# Estimates from a network trained on simulations for possibly hypothetical materials (not first-principles results)

[ML-r2SCAN] Ba6Cu3Si2Ni9P4 (P-6): plasma frequency ω_p = 2.64 eV
[ML-r2SCAN] Al2AuMg8 (Immm): plasma frequency ω_p = 5.29 eV
[ML-r2SCAN] Zn2PtNi5 (Cmmm): plasma frequency ω_p = 4.76 eV
[ML-r2SCAN] Bi2VPt (P4/mmm): plasma frequency ω_p = 3.78 eV